compound & symmetry & functional & electron effective mass [m0] \\
\hline
K2PaI2Br4 & C2/m & ML-r2SCAN+rVV10 & 13 \\